Machine-learning estimates, not calculations

wurtzite zinc oxide in P6<sub>3</sub>mc, Li interstitial complexed with a H interstitial (Li<sub>i</sub>–H<sub>i</sub>) | ML-estimated HSE | binding energy (positive if they attract) (H_i(+1) + Li_i(+1) + 2 e⁻ → H_i–Li_i(0)) -0.32 eV
4H-silicon carbide, Na interstitial complexed with Pt substituting for C (Na<sub>i</sub>–Pt<sub>C</sub>) | estimated HSE | binding energy (positive if they attract) (Pt_C(-1) + Na_i(+1) → Pt_C–Na_i(0)) 1.01 eV
tetragonal germanium dioxide, C interstitial complexed with Li substituting for Ge (C<sub>i</sub>–Li<sub>Ge</sub>) | ML-HSE | binding energy (positive if they attract) (Li_Ge(-1) + C_i(+2) → Li_Ge–C_i(+1)) 5.31 eV
monoclinic gallium oxide, Ni substituting for Ga complexed with C substituting for O (Ni<sub>Ga</sub>–C<sub>O</sub>) | ML-estimated HSE | binding energy (positive if they attract) (C_O(+4) + Ni_Ga(-1) → C_O–Ni_Ga(+3)) 2.42 eV